Properties predicted by machine learning for real and hypothetical materials:

[ML-DFT-r2SCAN] ZrRh/a-SiO₂ (remark: a learned potential made the glass): work of separation with slabs frozen at the interface geometry = 2.14 J m⁻²
[ML-DFT-r2SCAN] TaN on amorphous ZrO2 (remark: a learned potential made the glass): work of separation with slabs frozen at the interface geometry = 3.02 J m⁻²
[ML-DFT-r2SCAN] MgW/a-ZrO₂ (remark: a learned potential made the glass): work of separation with slabs frozen at the interface geometry = 2.13 J m⁻²
[ML-DFT-r2SCAN] Rh3Mo on amorphous HfO2 with 4.5 O/nm² between them (remark: a learned potential made the glass): work of separation with slabs frozen at the interface geometry = 2.54 J m⁻²
[ML-DFT-r2SCAN] NbW/a-HfO₂ (remark: a learned potential made the glass): work of separation with slabs frozen at the interface geometry = 3.05 J m⁻²
[ML-DFT-r2SCAN] Zr3Sr on amorphous ZrO2 (remark: a learned potential made the glass): work of separation with slabs frozen at the interface geometry = 3.17 J m⁻²
[ML-DFT-r2SCAN] OsTa/a-Al₂O₃ (remark: a learned potential made the glass): work of separation with slabs frozen at the interface geometry = 2.96 J m⁻²
[ML-DFT-r2SCAN] crystalline VW/a-HfSiO₄ (remark: a learned potential made the glass): work of separation with slabs frozen at the interface geometry = 2.25 J m⁻²
[ML-DFT-r2SCAN] Sn₃Pt/a-SiO₂ (remark: a learned potential made the glass): work of separation with slabs frozen at the interface geometry = 0.04 J m⁻²
[ML-DFT-r2SCAN] largely disordered Co3Lu on amorphous ZrO2 (remark: a learned potential made the glass): work of separation with slabs frozen at the interface geometry = 3.88 J m⁻²
[ML-DFT-r2SCAN] crystalline Sn3Zr on amorphous HfO2 (remark: a learned potential made the glass): work of separation with slabs frozen at the interface geometry = 1.26 J m⁻²
[ML-DFT-r2SCAN] HfSn/a-HfO₂ (remark: a learned potential made the glass): work of separation with slabs frozen at the interface geometry = 1.85 J m⁻²
[ML-DFT-r2SCAN] crystalline HfW/a-HfO₂, with 2 interfacial O atoms per nm² (remark: a learned potential made the glass): work of separation with slabs frozen at the interface geometry = 3.69 J m⁻²
[ML-DFT-r2SCAN] IrLu on amorphous ZrO2 (remark: a learned potential made the glass): work of separation with slabs frozen at the interface geometry = 3.77 J m⁻²
[ML-DFT-r2SCAN] crystalline Ti₃Mo/a-HfO₂ (remark: a learned potential made the glass): work of separation with slabs frozen at the interface geometry = 4.04 J m⁻²
[ML-DFT-r2SCAN] crystalline BiN/a-Al₂O₃ (remark: a learned potential made the glass): work of separation with slabs frozen at the interface geometry = 0.82 J m⁻²
[ML-DFT-r2SCAN] crystalline Ti3ScN4 on amorphous ZrO2 (remark: a learned potential made the glass): work of separation with slabs frozen at the interface geometry = 1.98 J m⁻²
[ML-DFT-r2SCAN] crystalline Ti₃TaC₄/a-ZrO₂, with 7 interfacial O atoms per nm² (remark: a learned potential made the glass): work of separation with slabs frozen at the interface geometry = 3.17 J m⁻²
[ML-DFT-r2SCAN] Ca₃Mn/a-Al₂O₃ (remark: a learned potential made the glass): work of separation with slabs frozen at the interface geometry = 2.78 J m⁻²
[ML-DFT-r2SCAN] Be₃Hf/a-Al₂O₃, with 2 interfacial O atoms per nm² (remark: a learned potential made the glass): work of separation with slabs frozen at the interface geometry = 3.05 J m⁻²
[ML-DFT-r2SCAN] crystalline Ni₃Pb/a-HfO₂ (remark: a learned potential made the glass): work of separation with slabs frozen at the interface geometry = 0.71 J m⁻²
[ML-DFT-r2SCAN] Zn₃Mo/a-ZrO₂ (remark: a learned potential made the glass): work of separation with slabs frozen at the interface geometry = 1.05 J m⁻²
[ML-DFT-r2SCAN] Lu₃Zr/a-Al₂O₃ (remark: a learned potential made the glass): work of separation with slabs frozen at the interface geometry = 4.23 J m⁻²
[ML-DFT-r2SCAN] HfV/a-ZrO₂, with 7 interfacial O atoms per nm² (remark: a learned potential made the glass): work of separation with slabs frozen at the interface geometry = 3.46 J m⁻²